Estimates, from a fitted model

# ML-estimated band gap energy [eV]; ML-estimated Vickers hardness [gigapascals]; ML-estimated thermal conductivity [W/(m K)]; ML-estimated rigidity modulus [gigapascals]
Mg(LaO3)2, 4.2, 6.0, 3.59, 59
Y1.2Bi0.8Se3, 0.72, 1.87, 0.85, 24
Pb0.72Sn0.28Te, 0.11, 0.385, 1.79, 24
Al0.03Ga0.97N, 3.4, 16.0, 61, 120
K3Bi2Br9, 2.6, 0.457, 0.331, 6.8
Ni0.3Fe0.7I2, 3.1, 1.20, 1.27, 10
Nd3.98Gd0.02Se3O4 (Amm2), 1.9, 4.85, 2.54, 36
Ge0.9Si0.1Se, 1.3, 1.66, 1.17, 17
Rb2CdGe, 0.71, 0.85, 0.87, 6.8
NaH2IO, 4.8, 0.69, 1.17, 7.4
LiNb3(TeO6)2, 3.5, 5.7, 1.37, 40
KLiCdS2, 2.9, 1.39, 2.10, 20
NdFeO2.88S0.12, 1.7, 7.0, 2.55, 57
Al0.74Ga0.26P (F-43m), 2.4, 7.7, 29.8, 50
BaLa2VO6, 1.3, 6.8, 1.50, 47
In2BAs3O12, 4.2, 5.2, 4.41, 31